# Surrogate-model predictions for possibly hypothetical materials

Within ML-GW (G₀W₀@r²SCAN), Ag2Al2Te3S [C2] is found to have a predicted minimum vertical gap between the valence and conduction bands of 2.47 eV. Co5(Te2O7)4 [P-1] was studied in ML-hybrid DFT (HSE06), where its predicted minimum vertical gap between the valence and conduction bands equals 1.85 eV. Nd12Be4Cr4Se21S7 [P1] was studied in ML-r²SCAN+rVV10 (remark: 4f levels left out), where its predicted minimum vertical gap between the valence and conduction bands equals 1.01 eV. LiCaCO₂F₃ [#2] was studied in ML-hybrid DFT (HSE06), where its predicted minimum vertical gap between the valence and conduction bands equals 7.77 eV.